All results below come from a machine-learned surrogate that estimates what the named method would give; none is a calculation or measurement. Some random noise has been added.

If ML-predicted HSE06 is used for a single F interstitial in the first coordination shell of Hf at a site normally held by Ge in Ge, the resulting complex binding energy (sum of the two neutral formation energies minus that of the neutral pair) is about 1.91 eV.
With exchange and correlation described by ML-predicted HSE06, the defect binding energy (pair and separate parts all uncharged, positive means bound) for a complex of a single La atom replacing Ge and Ba substituting for Si at nearest-neighbour separation in SiGe is 2.3 eV.
Note that the ML-predicted HSE06 binding energy (cost of moving the two defects far apart, all species neutral) for SiGe with substitutional Sr on the Ge site sitting right next to the Co-on-Si substitution is 1.8 eV.
Our ML-predicted HSE06 estimate of the binding energy (cost of moving the two defects far apart, all species neutral) for a complex of Mg substituting for Si and Zr on a host lattice site at nearest-neighbour separation in silicon is 2.0 eV.
Estimated incremental interstitial binding energy for a vacant site bordered by four As in substitutional positions in germanium after capturing the Pt interstitial (remark: all defects neutral) (ML-predicted HSE06): 2.4 eV.
The defect-pair binding energy obtained with ML-predicted HSE06 for a complex of the Li interstitial and interstitial Na at nearest-neighbour separation in SiGe, ordered as zinc blende (the real alloy is random) (remark: all defects neutral) is 0.86 eV.
For the vacancy-centred GaAsV cluster in germanium, the ML-predicted HSE06 vacancy-dopant cluster binding energy (amount by which the neutral cluster lies below all its isolated neutral parts) is 2.1 eV.
Within ML-predicted HSE06, the defect-pair binding energy (all species neutral, positive for attraction) for Br occupying one Si site directly beside one Ag atom in an interstitial position in SiGe, ordered as zinc blende (the real alloy is random) comes to 1.51 eV.
